Surrogate-model predictions for possibly hypothetical materials

Q: What does ML-r²SCAN give for aluminum containing dissolved boron at 550 kelvin?
A: The free energy change per solute atom on segregation from the bulk to grain boundaries is -0.82 eV.

Task: estimate the ML-r²SCAN result for tantalum containing dissolved chromium at 600 kelvin.
Answer: free energy change per solute atom on segregation from the bulk to grain boundaries -0.62 eV